Output of a DFT surrogate for real and hypothetical materials.

TiAl5 in C2/m, (100) surface / ML-r²SCAN / surface energy 1.24 J/m²